Surrogate-model predictions

| formula | space group | system | functional | remark | result |
|---|---|---|---|---|---|
| rhombohedral LaAlO3 | R-3c | In on La's site next to Sc on Al's site | ML-HSE06 hybrid DFT | - | binding energy (positive = bound) for (In(La)-Sc(Al))[2+] formed from In(La)[+] + Sc(Al)[+] 0.37 eV |
| ZrO2 | P42/nmc | S migration by the vacancy mechanism, tetragonal, on O's site, paired with a vacancy of O, charge 0 | estimated r2SCAN meta-GGA | - | migration barrier 2.68 eV |
| C-type scandium(III) oxide | - | S(O)-C(Sc) pair | ML-estimated HSE06 hybrid DFT | - | binding energy (positive = bound) for neutral pair from neutral constituents 2.05 eV |
| cubic nickel | Fm-3m, #225 | migration of the Te(Ni)–V(Ni) pair, fcc | surrogate r2SCAN meta-GGA | - | migration barrier 1.36 eV |
| orthorhombic yttrium trifluoride | Pnma, #62 | migration of the As(F)–V(F) pair, orthorhombic, 1+ charge state | ML-r2SCAN meta-GGA | - | migration barrier 1.35 eV |
| sinoite (disilicon dinitride oxide) | - | O(N)-Ge(Si) pair | estimated HSE06 hybrid DFT | - | binding energy (positive = bound) for neutral pair from neutral constituents 1.34 eV |
| wurtzite BeO | P63mc | Li on Be's site next to Zn on Be's site | ML-estimated HSE06 hybrid DFT | shallow levels aren't counted | (0/+) thermodynamic transition level below the conduction band edge 9.08 eV |
| zinc-blende GaAs | F-43m | P on Ga's site next to Ta on Ga's site | ML-predicted HSE06 hybrid DFT | - | binding energy (positive = bound) for (P(Ga)-Ta(Ga))[0] formed from P(Ga)[0] + Ta(Ga)[0] 0.41 eV |
| 4H-carborundum | P63mc, #186 | Fe(i)-Nb(C) pair | ML-estimated HSE06 hybrid DFT | shallow levels aren't counted | (2+/3+) thermodynamic transition level above the valence band edge 0.13 eV |
| alpha-quartz silicon dioxide | - | O(i)-N(O) pair | ML-predicted HSE06 hybrid DFT | - | binding energy (positive = bound) for neutral pair from neutral constituents 2.02 eV |
| ZrSiO4 | I41/amd | As migration by the interstitial mechanism, zircon-type, charge +5 | ML-r2SCAN meta-GGA | - | migration barrier 1.5 eV |
| HfZrO4 | Pc | Sc on Zr's site next to Ti on Hf's site, an ordered alloy | ML-predicted HSE06 hybrid DFT | - | binding energy (positive = bound) for (Sc(Zr)-Ti(Hf))[2-] formed from Sc(Zr)[-] + Ti(Hf)[-] -0.1 eV |
| tetragonal hafnium orthosilicate | I41/amd, #141 | migration of the Cl(O)–V(O) pair, zircon-type, 1- charge state | ML-predicted HSE06 hybrid DFT | - | migration barrier 4.6 eV |
| β-Ga2O3 | C2/m | Be on Ga's site next to interstitial K | surrogate HSE06 hybrid DFT | shallow levels aren't counted | (0/+) thermodynamic transition level above the valence band edge 0.68 eV |
| wurtzite gallium(III) nitride | P63mc, #186 | Nb(Ga)-Fe(Ga) pair | ML-estimated HSE06 hybrid DFT | shallow levels aren't counted | (-/0) thermodynamic transition level above the valence band edge 3.06 eV |
| wurtzite ZnO | P63mc | In on Zn's site next to interstitial Cr | ML-predicted HSE06 hybrid DFT | - | binding energy (positive = bound) for (In(Zn)-Cr(i))[2+] formed from In(Zn)[+] + Cr(i)[+] -0.52 eV |
| anatase (titania) | - | Zr(Ti)-Li(Ti) pair | ML-predicted HSE06 hybrid DFT | - | binding energy (positive = bound) for (Li(Ti)-Zr(Ti))[0] formed from Li(Ti)[0] + Zr(Ti)[0] 0.07 eV |
| α-Al2O3 | R-3c | Cl on O's site next to Re on Al's site | ML-estimated HSE06 hybrid DFT | - | binding energy (positive = bound) for (Cl(O)-Re(Al))[3-] formed from Cl(O)[-] + Re(Al)[2-] 1.8 eV |
| α-SnO | P4/nmm | W on Sn's site next to interstitial N | ML-HSE06 hybrid DFT | - | binding energy (positive = bound) for neutral pair from neutral constituents 1.59 eV |
| cubic zinc telluride | - | N(i)-Ta(Zn) pair | ML-estimated HSE06 hybrid DFT | shallow levels aren't counted | (0/+) thermodynamic transition level above the valence band edge 0.07 eV |
| Cu2O | Pn-3m | Pd migration by the interstitial mechanism, cuprite, charge +1 | ML-r2SCAN meta-GGA | - | migration barrier 0.52 eV |
| o-hafnium dioxide | Pca21, #29 | Mg(Hf)-Be(Hf) pair | estimated HSE06 hybrid DFT | - | binding energy (positive = bound) for Fermi level at the host's own trapped hole's level 0.87 eV |
| ceria (CeO2) | Fm-3m | Ga on Ce's site next to a vacancy of Ce | estimated HSE06 hybrid DFT | shallow levels aren't counted | (-/0) thermodynamic transition level above the valence band edge 1.1 eV |
| 2H-tungsten(IV) selenide | - | vanadium at an interstitial site adjacent to fluorine at an interstitial site | ML-estimated HSE06 hybrid DFT | - | binding energy (positive = bound) for n-type limit, EF = Ec 0.37 eV |